Surrogate-model predictions

{"formula": "CuAu-I ordered InGaAs2", "sg": "P-4m2", "case": "Ca_Ga-Zn_Ga pair, an ordered alloy", "xc": "ML-HSE06", "binding energy (positive if they attract) (Fermi level at the conduction band's bottom) [eV]": -0.31}
{"formula": "zircon-type ZrSiO4", "case": "Si on the O sublattice and W on the Si sublattice side by side", "xc": "ML-HSE06", "binding energy evaluated at mid-gap [eV]": 2.11}
{"formula": "2H-AlN", "case": "complex of a Mn atom occupying an Al site and W replacing an Al atom", "xc": "estimated HSE06", "remark": "shallow levels aren't counted", "(+2/+1) level measured from the valence band maximum [eV]": 1.87}
{"formula": "wurtzite GaN", "case": "substitutional Mo on the Ga sublattice paired with substitutional Zn on the Ga sublattice", "xc": "surrogate HSE06", "remark": "shallow levels aren't counted", "transition level above valence band (+2/+1) [eV]": 1.24}
{"formula": "SiC", "case": "S_C–V_C complex, q = +2, 3C", "xc": "ML-estimated r2SCAN", "kinetic barrier to long-range diffusion [eV]": 5.05}
{"formula": "HfO2", "sg": "Pca21", "case": "nearest-neighbour pair of a single Ni interstitial and an interstitial Mn atom", "xc": "ML-HSE06", "remark": "shallow levels aren't counted", "ε(-4/-5) above the valence band maximum [eV]": 5.98}
{"formula": "HfZrO4", "sg": "Pc", "case": "C on Hf's site next to Ca on Zr's site, an ordered alloy", "xc": "ML-predicted HSE06", "binding energy of the -6 complex [eV]": -0.59}
{"formula": "beta-Ga2O3", "sg": "C2/m", "case": "substitutional N on the O site with the Na interstitial as its nearest neighbour", "xc": "ML-predicted HSE06", "remark": "shallow levels aren't counted", "+2/+1 level relative to the VBM [eV]": 1.37}